formula & symmetry & theory & highest infrared-active longitudinal optical mode frequency [cm^-1] \\
\hline
Ba2MgSbAs & #36 & ML-r²SCAN+rVV10 and r²SCAN & 262 \\
CsNa2Sb & Fm-3m & ML-r²SCAN and r²SCAN+rVV10 & 168 \\
CuBe3AlO5 & R-3 & ML-r²SCAN and HSE06 & 1039 \\
Cs6Ge2O7 & P21/c & ML-r²SCAN & 758 \\
Sr2BiAlO5 & #7 & ML-r²SCAN & 835 \\
FeLaCuTeSe2 & #63 & ML-r²SCAN and r²SCAN+rVV10 & 238 \\
MnTaF6 & #2 & ML-r²SCAN+U and HSE06 & 649 \\
ZrZnSnF8 & Pna21 & ML-r²SCAN and r²SCAN+rVV10 & 602 \\
Na4PbS4 & #114 & ML-r²SCAN & 324 \\
AgMgYTe3 & #8 & ML-r²SCAN+rVV10 and r²SCAN & 268 \\
Lu2Cu(SO4)2(TeO3)2 & P-1 & ML-r²SCAN and HSE06 & 1259 \\
Fr2PdCl4 & #123 & ML-r²SCAN+rVV10 and r²SCAN & 330 \\
Li3BaHoO4 & #11 & ML-r²SCAN & 689 \\
Y(SO4)(OH) (yttrium hydroxide sulfate) & #14 & ML-r²SCAN and HSE06 & 3694 \\
Ca3Ge2O7 & Cmc21 & ML-r²SCAN & 777 \\
Tl3LaCe2Se6 & #12 & ML-r²SCAN+rVV10 and r²SCAN & 189 \\